# ML estimates for real and hypothetical materials (not calculations)

CaY2O4 (Cc) was studied in ML-r2SCAN + spin-orbit coupling, where its conduction spin splitting equals 0 meV.

Within ML-r2SCAN + spin-orbit coupling, F2 Ge1 Na2 O2 (#12) is found to have a conduction spin splitting of 0 meV.

Ba2 Bi1 Ga11 Te20 (#8) was studied in ML-r2SCAN + spin-orbit coupling, where its conduction spin splitting equals 63 meV.

Within ML-r2SCAN + spin-orbit coupling, Co1 Sb1 Th1 (#216) is found to have a conduction spin splitting of 0 meV.

Within ML-r2SCAN + spin-orbit coupling, Li3 Nb1 Se4 (#31) is found to have a conduction spin splitting of 0 meV.

Cl6 I1 Nb3 Se1 (#156) was studied in ML-r2SCAN + spin-orbit coupling, where its conduction spin splitting equals 0 meV.

Within ML-r2SCAN + spin-orbit coupling, Ca1 Cd1 Hf2 O6 (#44) is found to have a conduction spin splitting of 0 meV.

Cl2 I2 Rb2 Sr1 (#139) was studied in ML-r2SCAN + spin-orbit coupling, where its conduction spin splitting equals 0 meV.